Estimates, from a fitted model

# ML-estimated bandgap [electron-volts]; ML-estimated thermal conductivity [W/(m K)]; ML-estimated shear modulus [GPa]; ML-estimated Young's modulus [GPa]
In5ZnGdS10, 2.1 1.5 26 69
Ag2Te0.4S0.6, 0.48 0.24 14 36.9
K0.4Cs0.6Ag2SbS4, 2.3 0.39 12 31.0
Pd2PbMnSe5, 0.54 1.0 18 46.9
Bi2Eu3O6, 1.4 1.8 38 97
CuSbAs2Se6, 1.0 1.0 13 33.3
Li2SiCdSe4, 2.8 1.7 16 41.1
In2Na2K4Ge5Se16, 2.3 0.63 10 26.3
AgCrTe3Y, 0.39 0.77 22 58
magnesium potassium phosphate (space group No. 148), 7.5 2.1 33 80
EuCdSiSe4, 2.4 1.1 19 48.4
Sn0.35Te0.31Pb0.65Se0.69, 0.10 1.0 25 64
GaNaS2, 3.6 3.5 15 39.3
RbInTe2O6, 3.9 1.3 22 55
EuClSe (space group P4/nmm), 1.7 1.6 24 61
Y0.27Al0.168In1.512S3.05, 2.0 1.1 25 65